Rough figures, taken from calculations and perturbed at random.

Turning to Li in Pd at 800 K, the approximate r²SCAN Gibbs free energy of grain boundary segregation amounts to -0.16 eV.
Our approximate r²SCAN estimate of the Gibbs free energy of grain boundary segregation for molybdenum in ruthenium at 900 K is 0.20 eV.
For the Gibbs free energy of grain boundary segregation of selenium in platinum at 750 K, approximate r²SCAN yields -0.58 eV.
The approximate r²SCAN prediction for the Gibbs free energy of grain boundary segregation of mercury in silver at 650 K is -0.17 eV.
The approximate r²SCAN prediction for the Gibbs free energy of grain boundary segregation of Si in Pt at 450 K is -1.2 eV.
Approximate r²SCAN puts the Gibbs free energy of grain boundary segregation for iodine in titanium at 500 K at about -0.4 eV.
For gold in silver at 750 K, the Gibbs free energy of grain boundary segregation at the approximate r²SCAN level of theory is about -0.3 eV.
